Approximate values from a learned model for real and hypothetical materials (not calculations)

When FeCo6Si3 (P21/m) is calculated with ML-DFT-r2SCAN, the ρ × λ (worst axis) is 27 ×10⁻¹⁶ Ω m².
When LaPdGe3 (I4mm) is calculated with ML-DFT-r2SCAN, the ρ × λ (worst axis) is 47 ×10⁻¹⁶ Ω m².
When Hf6Ir5Ge (P2/m) is calculated with ML-DFT-r2SCAN, the ρ × λ (worst axis) is 31 ×10⁻¹⁶ Ω m².
We ran ML-DFT-r2SCAN on Ca5HfTl4 (P4/mmm) and found that its ρ × λ (worst axis) is 48 ×10⁻¹⁶ Ω m².
When LaRu2Sb2 (P4/nmm) is calculated with ML-DFT-r2SCAN, the ρ × λ (worst axis) is 46 ×10⁻¹⁶ Ω m².
We ran ML-DFT-r2SCAN on AlMo4N5 (P21/m) and found that its ρ × λ (worst axis) is 117 ×10⁻¹⁶ Ω m².
We ran ML-r2SCAN+rVV10 on La4MgInSnSe (R3m) and found that its ρ × λ (worst axis) is 47 ×10⁻¹⁶ Ω m².
We ran ML-DFT-r2SCAN on Sc2Mn4Co3C3 (C2/c) and found that its ρ × λ (worst axis) is 61 ×10⁻¹⁶ Ω m².
When ScTiFeCo (Pmmm) is calculated with ML-DFT-r2SCAN, the ρ × λ (worst axis) is 23 ×10⁻¹⁶ Ω m².
We ran ML-DFT-r2SCAN on Sc3GeBi (Cmmm) and found that its ρ × λ (worst axis) is 49 ×10⁻¹⁶ Ω m².
When La6AsN4 (Cmcm) is calculated with ML-r2SCAN+rVV10, the ρ × λ (worst axis) is 100 ×10⁻¹⁶ Ω m².
We ran ML-r2SCAN+U on Mn3Zn4FeRuO13 (Fmmm) and found that its ρ × λ (worst axis) is 207 ×10⁻¹⁶ Ω m².
When Ca3Pt8Hg (R3m) is calculated with ML-r2SCAN+rVV10, the ρ × λ (worst axis) is 15 ×10⁻¹⁶ Ω m².
When CaSi13As9 (P-6m2) is calculated with ML-DFT-r2SCAN, the ρ × λ (worst axis) is 280 ×10⁻¹⁶ Ω m².
We ran ML-DFT-r2SCAN on YTi2Ir9 (P4/mmm) and found that its ρ × λ (worst axis) is 11 ×10⁻¹⁶ Ω m².
We ran ML-DFT-r2SCAN on V3Al3Rh2 (R3m) and found that its ρ × λ (worst axis) is 53 ×10⁻¹⁶ Ω m².
When Ca8AsTe3S3 (R-3m) is calculated with ML-DFT-r2SCAN, the ρ × λ (worst axis) is 164 ×10⁻¹⁶ Ω m².
When C3BiSb (P21/m) is calculated with ML-r2SCAN+rVV10, the ρ × λ (worst axis) is 273 ×10⁻¹⁶ Ω m².
When BaZn2SnMn (I-4m2) is calculated with ML-r2SCAN+rVV10, the ρ × λ (worst axis) is 60 ×10⁻¹⁶ Ω m².
We ran ML-DFT-r2SCAN on MgScW4Zn2 (P4/mmm) and found that its ρ × λ (worst axis) is 29 ×10⁻¹⁶ Ω m².
We ran ML-DFT-r2SCAN on Ti3NiRhIrAl3 (P-6) and found that its ρ × λ (worst axis) is 118 ×10⁻¹⁶ Ω m².
We ran ML-DFT-r2SCAN on La6PdPtAu (P-31c) and found that its ρ × λ (worst axis) is 32 ×10⁻¹⁶ Ω m².
We ran ML-DFT-r2SCAN on La8Y8Zn7Ga8Pd (C2) and found that its ρ × λ (worst axis) is 60 ×10⁻¹⁶ Ω m².
We ran ML-DFT-r2SCAN on Pd3VSe6 (P6_322) and found that its ρ × λ (worst axis) is 44 ×10⁻¹⁶ Ω m².
We ran ML-DFT-r2SCAN on Ba2BIrPd6Au5 (Amm2) and found that its ρ × λ (worst axis) is 37 ×10⁻¹⁶ Ω m².
When Sr4ScTa3N8 (R-3m) is calculated with ML-DFT-r2SCAN, the ρ × λ (worst axis) is 23 ×10⁻¹⁶ Ω m².
When Pt2ZrGe (P6_3/mmc) is calculated with ML-DFT-r2SCAN, the ρ × λ (worst axis) is 31 ×10⁻¹⁶ Ω m².
We ran ML-DFT-r2SCAN on LaRh6Sn (P4/mmm) and found that its ρ × λ (worst axis) is 14 ×10⁻¹⁶ Ω m².
When CaIn2Ni9 (R-3m) is calculated with ML-DFT-r2SCAN, the ρ × λ (worst axis) is 16 ×10⁻¹⁶ Ω m².
We ran ML-DFT-r2SCAN on Ni2PdP (P4/mmm) and found that its ρ × λ (worst axis) is 12 ×10⁻¹⁶ Ω m².
When Pd4CuIn (Cmmm) is calculated with ML-DFT-r2SCAN, the ρ × λ (worst axis) is 14 ×10⁻¹⁶ Ω m².
We ran ML-DFT-r2SCAN on Y4SiNi10Rh2 (Cmmm) and found that its ρ × λ (worst axis) is 24 ×10⁻¹⁶ Ω m².